These calculated values have been blurred a little, so none is exact

We ran approximate hybrid DFT (HSE06) on the (Zn_In–Hf_In) defect complex in bixbyite In2O3 and found that its Eb for Hf_In¹⁺ + Zn_In¹⁻ → (Hf_In–Zn_In)⁰ (positive = bound) is 0.2 eV.
We ran approximate hybrid DFT (HSE06) on the (Si_C–F_C) defect complex in 4H-SiC and found that its Eb for F_C¹⁺ + Si_C⁰ → (F_C–Si_C)¹⁺ (positive = bound) is 1.62 eV.
When the (V_Mo–Ti_Mo) defect complex in 2H-MoS2 (#194) is calculated with approximate hybrid DFT (HSE06), the Eb for Ti_Mo⁰ + V_Mo⁰ → (Ti_Mo–V_Mo)⁰ (positive = bound) is 0.84 eV.
We ran approximate hybrid DFT (HSE06) on the (N_i–F_O) defect complex in m-HfO2 (remark: F_O–N_i(-2) can rearrange into a lower defect; F_O–N_i can rearrange into a lower defect) and found that its (2-/0) thermodynamic transition level above the valence band edge is 3.68 eV.
We ran approximate hybrid DFT (HSE06) on In on Ga's site next to Mn on Ga's site in wurtzite GaN (P63mc) and found that its Eb for In_Ga⁰ + Mn_Ga¹⁻ → (In_Ga–Mn_Ga)¹⁻ (positive = bound) is 0.25 eV.
When Ge on Si's site next to interstitial Li in diamond cubic Si (Fd-3m) is calculated with approximate hybrid DFT (HSE06), the Eb for Ge_Si⁰ + Li_i¹⁺ → (Ge_Si–Li_i)¹⁺ (positive = bound) is -0.25 eV.
We ran approximate hybrid DFT (HSE06) on the (O_i–Ge_La) defect complex in hexagonal La2O3 and found that its (1-/1+) thermodynamic transition level above the valence band edge is 1.55 eV.
We ran approximate hybrid DFT (HSE06) on the (F_i–Sn_Si) defect complex in low quartz (SiO2) (remark: Sn_Si–F_i can rearrange into a lower defect) and found that its (1-/0) thermodynamic transition level above the valence band edge is 1.97 eV.
When the (N_i–Ga_Al) defect complex in wurtzite AlN is calculated with approximate hybrid DFT (HSE06), the (2+/3+) thermodynamic transition level above the valence band edge is -0.09 eV.
We ran approximate DFT (r2SCAN) on diffusion of interstitial Cu in diamond-cubic C (q=+1) (remark: The lowest form's or the saddle's largest moves, in the smaller cell and then in HSE06, add up to over 0.8 Å, so HSE06's value is less sure) and found that its three-dimensional migration energy is 0.13 eV.
When the (Zr_Ga–S_O) defect complex in monoclinic Ga2O3 is calculated with approximate hybrid DFT (HSE06), the (1+/3+) thermodynamic transition level below the conduction band edge is 2.73 eV.
When diffusion of interstitial Sb in orthorhombic Si2N2O (q=-1) is calculated with approximate DFT (r2SCAN), the [0 0 1] migration barrier is 0.55 eV.
When a vacancy of O next to a vacancy of O in theta-Al2O3 (C2/m) is calculated with approximate hybrid DFT (HSE06), the (0/2+) thermodynamic transition level below the conduction band edge is 2.67 eV.
When diffusion of interstitial N in monoclinic ZrO2 (q=+3) is calculated with approximate hybrid DFT (HSE06), the migration energy for two-dimensional diffusion in the (1 0 0) plane is 1.21 eV.
We ran approximate hybrid DFT (HSE06) on Ga on Hf's site next to N on O's site in HfZrO4 (Pc) (an ordered alloy) (remark: Ga_Hf–N_O(+6) may not be converged; Ga_Hf–N_O(+4) has rearranged away from the named sites) and found that its (4+/6+) thermodynamic transition level above the valence band edge is 0.43 eV.
When the (H_i–V_Ti) defect complex in rutile TiO2 is calculated with approximate hybrid DFT (HSE06) (remark: sensitive to the host's soft mode; the host may rearrange around v_Ti–H_i(+1)), the (3-/1+) thermodynamic transition level above the valence band edge is 0.96 eV.